Machine-learning estimates, not calculations

Im-3m Ta(100) on F-43m GaP(110) by ML-r2SCAN+rVV10 (remark: this method failed a lab check: work of separation) => work of separation 3.29 J/m²
Pt3Sn(111) on V2C(110) (ζ-Fe2N structure) by ML-r2SCAN+rVV10 (remark: this method has passed no lab check, and failed one on pairs that react) => work of separation 3.96 J/m²
Tl(0001) [P6₃/mmc] on a Pr₂O₂Te(101) [I4/mmm] substrate by ML-r2SCAN+rVV10 (remark: this method failed a lab check: work of separation) => work of separation 0.64 J/m²
TiC(100) [Fm-3m] on a K₂SO₄(001) [Pnma] substrate by ML-r2SCAN+rVV10 (remark: this method failed a lab check: work of separation) => work of separation 0.32 J/m²
Mg₃Sb₂(0001) [P-3m1] on a BaTe₃(101) [P-42₁m] substrate by ML-r2SCAN+rVV10 => work of separation 0.8 J/m²
BaS(100) [Fm-3m] on a TcP₃(100) [Pnma] substrate by ML-r2SCAN+rVV10 => work of separation 0.51 J/m²
Zr₃GeO₈(101) [I-42m] on a CaO(100) [Fm-3m] substrate by ML-r2SCAN+rVV10 => work of separation 1.27 J/m²
TiAl(101)/orthorhombic perovskite-structured LaScO₃(001) interface by ML-r2SCAN+rVV10 (remark: this method failed a lab check: a work of adhesion's change between two substrates) => work of separation 1.73 J/m²
I4/mmm In(001) on F-43m GaP(100) by ML-r2SCAN+rVV10 (remark: this method failed a lab check: work of separation) => work of separation 1.38 J/m²
P21/c HfO2(10-1) on Cmcm TlI(010) by ML-r2SCAN+rVV10 => work of separation 0.53 J/m²
Nb₃Al₂C(110) [P4₁32] on a SmRh(110) [Pm-3m] substrate by ML-r2SCAN+rVV10 => work of separation 3.17 J/m²
CsAuCl₃(112) [I4/mmm] on a LaAlO₃(110) [Pm-3m] substrate by ML-r2SCAN+rVV10 => work of separation 0.61 J/m²
Nb₂AlC(0001) [P6₃/mmc] on a BiVO₄(010) [C2/c] substrate by ML-r2SCAN+rVV10 (remark: this method failed a lab check: work of separation) => work of separation 3.44 J/m²
Sb₂Te(0001) [P-3m1] on an As₂Te₃(001) [C2/m] substrate by ML-r2SCAN+rVV10 (remark: this method failed a lab check: work of separation) => work of separation 0.32 J/m²
ZrB₂(0001) [P6/mmm] on a NdSF(001) [P4/nmm] substrate by ML-r2SCAN+rVV10 (remark: this method failed a lab check: work of separation) => work of separation 2.48 J/m²
Sb₂Te(0001) [P-3m1] on a Ni₃P(110) [I-4] substrate by ML-r2SCAN+rVV10 => work of separation 1.2 J/m²